Within ML-hybrid DFT (HSE06), TlV3O6(AsO3)2 (space group P63) is found to have a predicted least direct gap with spin-orbit coupling of 3.81 eV.

Within ML-r²SCAN+rVV10, Cl3HgIr (space group R-3) is found to have a predicted least direct gap with spin-orbit coupling of 1.38 eV.

Within ML-hybrid DFT (HSE06), FGaSe (space group Pnnm) is found to have a predicted least direct gap with spin-orbit coupling of 3.64 eV.

Within ML-hybrid DFT (HSE06), FeIO6Rb (space group P312) is found to have a predicted least direct gap with spin-orbit coupling of 1.66 eV.

Within ML-DFT (r2SCAN), CsHf2N3 (space group Cmcm) is found to have a predicted least direct gap with spin-orbit coupling of 1.45 eV.

TeO3 (tellurium trioxide) (space group Cmcm) was studied in ML-GW (G0W0 from r²SCAN), where its predicted least direct gap with spin-orbit coupling equals 3.37 eV.

Within ML-DFT (r2SCAN), N24NbPa7Zn16 (space group Immm) is found to have a predicted least direct gap with spin-orbit coupling of 1.38 eV.

Within ML-hybrid DFT (HSE06), RbICl2 (rubidium dichloroiodide) (space group R-3m) is found to have a predicted least direct gap with spin-orbit coupling of 3.25 eV.